ML-HSE06 + spin-orbit coupling gives the In0.1875Ga0.8125As0.6875Sb0.3125/Si heterojunction, pseudomorphic on InP(001) (remark: this method failed a lab check) a hole barrier from the first layer into the second of 0.24 eV.
ML-r²SCAN+rVV10 gives Ni(111) on Hf-ended HfB2(0001) (aluminium diboride structure) (remark: this method failed a lab check) a work of separation of 5.37 J/m².
ML-r2SCAN meta-GGA predicts that the AlAs(110)–WN interface has an interface energy of -1.11 J/m².
ML-r2SCAN meta-GGA predicts that monoclinic Y2PtAu in P21/m has a plasma frequency of 4.07 eV.